Machine-learning estimates, not calculations

- ordered Hf$_{0.5}$Zr$_{0.5}$O$_{2}$ in Pc, monoclinic, defect pair of a Sc-for-Hf substitution and the O self-interstitial, ordered mixed crystal: ML-predicted DFT-HSE06 binding energy E$_{b}$ (positive if bound) for E$_{F}$ = E$_{v}$ + E$_{g}$/2 -0.04 eV
- tetragonal rutile tin dioxide, defect pair of a Mg-for-Sn substitution and a Te-for-O substitution: ML-DFT-HSE06 binding energy E$_{b}$ (positive if bound) for E$_{F}$ = E$_{v}$ + E$_{g}$/2 2.88 eV
- GaSb (gallium antimonide), defect pair of a F-for-Sb substitution and a Si-for-Sb substitution: ML-estimated DFT-HSE06 binding energy E$_{b}$ (positive if bound) for neutral pair from neutral constituents 0.56 eV
- monoclinic hafnium oxide in P2$_{1}$/c, monoclinic, defect pair of a K-for-Hf substitution and Li at an interstitial site: surrogate DFT-HSE06 binding energy E$_{b}$ (positive if bound) for (K$_\text{Hf}$-Li$_\text{i}$)$^{1+}$ formed from K$_\text{Hf}^{0}$ + Li$_\text{i}^{1+}$ 0.41 eV
- GaN (gallium nitride), defect pair of a Na-for-Ga substitution and a P-for-N substitution: estimated DFT-HSE06 binding energy E$_{b}$ (positive if bound) for (Na$_\text{Ga}$-P$_\text{N}$)$^{2+}$ formed from Na$_\text{Ga}^{1+}$ + P$_\text{N}^{1+}$ 2.74 eV
- α-quartz germanium dioxide in P3$_{1}$21, trigonal, defect pair of a vacant O site and Fe at an interstitial site: surrogate DFT-HSE06 binding energy E$_{b}$ (positive if bound) for neutral pair from neutral constituents 0.5 eV
- Ge (germanium), defect pair of a substitutional S dopant and C at an interstitial site: ML-predicted DFT-HSE06 binding energy E$_{b}$ (positive if bound) for (S$_\text{Ge}$-C$_\text{i}$)$^{0}$ formed from S$_\text{Ge}^{0}$ + C$_\text{i}^{0}$ 2.15 eV
- low quartz (silica), defect pair of a Sc-for-Si substitution and Na at an interstitial site: ML-predicted DFT-HSE06 binding energy E$_{b}$ (positive if bound) for (Sc$_\text{Si}$-Na$_\text{i}$)$^{2-}$ formed from Sc$_\text{Si}^{1-}$ + Na$_\text{i}^{1-}$ 0.07 eV
- CuAu-I ordered InGaAs2 in P-4m2, Ge on In's site next to Na on Ga's site, an ordered alloy: ML-estimated DFT-HSE06 binding energy E$_{b}$ (positive if bound) for (Ge$_\text{In}$-Na$_\text{Ga}$)$^{1-}$ formed from Ge$_\text{In}^{1+}$ + Na$_\text{Ga}^{2-}$ 0.7 eV
- hexagonal lanthanum oxide, defect pair of antisite La on the O sublattice and the O self-interstitial: ML-DFT-HSE06 binding energy E$_{b}$ (positive if bound) for (La$_\text{O}$-O$_\text{i}$)$^{5+}$ formed from La$_\text{O}^{5+}$ + O$_\text{i}^{0}$ 1.19 eV
- zircon (ZrSiO$_{4}$), defect pair of an Y-for-Zr substitution and Mn at an interstitial site: ML-DFT-HSE06 binding energy E$_{b}$ (positive if bound) for (Y$_\text{Zr}$-Mn$_\text{i}$)$^{0}$ formed from Y$_\text{Zr}^{1-}$ + Mn$_\text{i}^{1+}$ 0.63 eV
- C-type scandium oxide, defect pair of a Mo-for-Sc substitution and H at an interstitial site: ML-DFT-HSE06 binding energy E$_{b}$ (positive if bound) for (Mo$_\text{Sc}$-H$_\text{i}$)$^{2+}$ formed from Mo$_\text{Sc}^{1+}$ + H$_\text{i}^{1+}$ -0.14 eV